Surrogate-model predictions

monoclinic HfO2 (P21/c), interstitial N atom next to the In_Hf substitutional defect; ML-predicted HSE06; complex binding energy, In_Hf(-1) + N_i(-3) → In_Hf–N_i(-4) -0.42 eV
4H-SiC (P63mc), Al on Si's site next to vanadium (V, which isn't a vacancy) on C's site; ML-estimated HSE06 hybrid DFT; E_bind (Fermi energy at mid-gap, positive if bound) 0.82 eV
wurtzite AlN, C interstitial with charge 0; ML-predicted r2SCAN; energy barrier for diffusion (excluding formation) 1.64 eV
monoclinic ZrO2, N_i defect immediately neighbouring a single O vacancy; ML-estimated HSE06; complex binding energy, v_O(+2) + N_i(-2) → v_O–N_i(0) 2.72 eV